P-3m1 MgI2(0001) on I-42d CuGaSe2(110) | ML-r²SCAN+rVV10 with HSE06 band edges | conduction offset (film less substrate) 1.60 eV
La2Si2O7(011)/Ge4As2Te7(0001) interface | ML-r²SCAN+rVV10 with HSE06 band edges | conduction offset (film less substrate) 5.09 eV
KLaTe2(01-12)/ZnO(0001)B interface, lattice match 2 | ML-r²SCAN+rVV10 with HSE06 band edges | conduction offset (film less substrate) 1.16 eV
CsBr(110)/tetragonal BaTiO3(110) interface | ML-r²SCAN+rVV10 with HSE06 band edges | conduction offset (film less substrate) 2.15 eV